Machine-learning estimates, not calculations

* CuAu(101)/Ta-terminated TaN(10−12) (tungsten carbide structure) interface: estimated r2SCAN+rVV10 (remark: this method has passed no lab check, and failed one on pairs that react) work of separation 3.58 J/m²
* fcc Pt(100) on rhombohedral NaHoS2(10-14): estimated r2SCAN+rVV10 (remark: this method failed a lab check: work of separation) work of separation 1.83 J/m²
* monoclinic TaTe2(20-1) on cubic Cu3Au(100): estimated r2SCAN+rVV10 work of separation 1.43 J/m²
* monoclinic Y2Si2O7(110) on cubic Ge(110): estimated r2SCAN+rVV10 work of separation 0.64 J/m²
* tetragonal Hf3Ge2(100) on hexagonal NdGa2(0001): estimated r2SCAN+rVV10 work of separation 2.9 J/m²
* cubic TaC(100) on rhombohedral MoB2(10-14): estimated r2SCAN+rVV10 work of separation 2.49 J/m²
* cubic Yb(110) on orthorhombic TiGe2(111): estimated r2SCAN+rVV10 work of separation 2.25 J/m²
* hexagonal NbN(10-11) on cubic GeTe(100): estimated r2SCAN+rVV10 (remark: this method failed a lab check: work of separation) work of separation 2.46 J/m²